About these data: all values are estimated by a machine-learned model of the named method and are neither calculated nor measured. Some random noise has been added.

The neutral binding energy (referenced to the two isolated neutral defects, positive if pairing is favoured) obtained with surrogate HSE06 for the Ge monovacancy and one W atom in place of a host Si atom side by side in SiGe, ordered as zinc blende (the real alloy is random) is 2.5 eV.
With surrogate HSE06, the association energy (energy released on pairing, with all species neutral) for a substitutional Cl atom next to a substitutional vanadium atom in silicon is about 1.92 eV.
Density functional theory with surrogate HSE06 puts the pair binding energy (neutral charge states, negative if unbound) for the first-neighbour pair formed by an extra Co atom between lattice sites and Pd on the Ge sublattice in germanium at 1.4 eV.
With the surrogate HSE06 functional, the association energy (energy released on pairing, with all species neutral) for a pair of adjacent defects in Ge comprising Si occupying one Ge site and the Bi_Ge substitutional defect works out to 0.2 eV.
Going by surrogate HSE06, the defect binding energy (pair and separate parts all uncharged, positive means bound) for Mn on the Ge sublattice directly beside the Ca-on-Ge substitution in germanium should be 1.1 eV.
Q: What is the surrogate HSE06 binding energy (neutral pair relative to its separate neutral parts, positive if bound) for Ni substituting for Si as a nearest neighbour of the Ni interstitial in SiGe? A: 1.79 eV.
The table lists the surrogate HSE06 total binding energy (fully separated minus clustered, neutral charge states throughout) for a vacancy decorated with two Al and two S on adjacent substitutional sites in Ge (Fd-3m) as 5.2 eV.
We report the surrogate HSE06 total vacancy-dopant binding energy for a monovacancy with three Al and one As substituted in its first shell in germanium (remark: all defects neutral) as 3.0 eV.
For the stepwise interstitial binding energy of Si containing an extra Cr atom between lattice sites attached to a vacancy whose nearest neighbours include two Al (remark: all defects neutral), surrogate HSE06 yields about 2.45 eV.
